Neural-network predictions for materials that may not exist

With ML-r2SCAN+rVV10, we obtain for a ZrMo2O8 (001) [C2/c]/Ba2BiSbO6 (10-14) [R-3] stack (remark: this method failed a lab check) a W_sep of 1.18 J m-2.
Calculations on an AgScO2 (11-20) [R-3m]/TiW (110) [Fd-3m] [bcc (110)] stack with ML-r2SCAN+rVV10 (remark: this method failed a lab check) yield a W_sep of 3.11 J m-2.
Calculations on a BeF2 (10-10) [P3_121]/V2MoO8 (010) [Cmm2] stack with ML-r2SCAN+rVV10 (remark: this method failed a lab check) yield a W_sep of 1.27 J m-2.
With ML-r2SCAN+rVV10, we obtain for a HfO2 (101) [P4_2/nmc]/Mo2N (001) [I4_1/amd] stack (remark: this method failed a lab check) a W_sep of 2.23 J m-2.
With ML-r2SCAN+rVV10, we obtain for a TbZn (111) [Pm-3m]/Hf2S (0001) [P6_3/mmc] stack (remark: this method failed a lab check) a W_sep of 3.21 J m-2.
Calculations on P-3m1 SnS2(0001) on F-43m BeSe(110) with ML-r2SCAN+rVV10 (remark: this method failed a lab check) yield a W_sep of 0.20 J m-2.
With ML-r2SCAN+rVV10, we obtain for a PtS (100) [P4_2/mmc]/NaTlO2 (10-14) [R-3m] stack (remark: this method failed a lab check) a W_sep of 1.26 J m-2.
Calculations on P-6m2 LiPd(0001) on Pnma CaSc2O4(001) with ML-r2SCAN+rVV10 (remark: this method failed a lab check) yield a W_sep of 1.39 J m-2.
With ML-r2SCAN+rVV10, we obtain for I41/amd Sn(100) on Cmcm La3TaO7(110) (remark: this method failed a lab check) a W_sep of 0.77 J m-2.
With ML-r2SCAN+rVV10, we obtain for a LaPt2 (111) [Fd-3m]/In (101) [I4/mmm] stack (remark: this method failed a lab check) a W_sep of 2.26 J m-2.
Calculations on a CdTe (110) [F-43m]/HfB2 (10-11) [P6/mmm] stack with ML-r2SCAN+rVV10 (remark: this method failed a lab check) yield a W_sep of 1.26 J m-2.
Calculations on a RuO2 (100) [P4_2/mnm]/Li3As (0001) [P6_3/mmc] stack with ML-r2SCAN+rVV10 (remark: this method failed a lab check) yield a W_sep of 1.69 J m-2.